Machine-learning estimates for real and hypothetical materials (not simulated directly):

- BaCuO2 (C2/m, monoclinic): ML-r2SCAN+U shear modulus of elasticity 27.8 GPa
- AsBiHf2 (Pmmn, orthorhombic): ML-r²SCAN shear modulus of elasticity 54 GPa
- CuGeSiSe4 (I-4): ML-r²SCAN shear modulus of elasticity 16.1 GPa
- Ag2SnTeSeS (Cm): ML-r2SCAN+rVV10 shear modulus of elasticity 11.3 GPa
- AmLiS2 (C2/m, monoclinic): ML-r²SCAN shear modulus of elasticity 27.5 GPa
- AlBa2LiN8Ti4 (P212121, orthorhombic): ML-r²SCAN shear modulus of elasticity 61 GPa
- Co2ZnGa2 (P4/mbm): ML-r²SCAN shear modulus of elasticity 67 GPa
- BiSe12Y6 (R-3, rhombohedral): ML-r²SCAN shear modulus of elasticity 17.0 GPa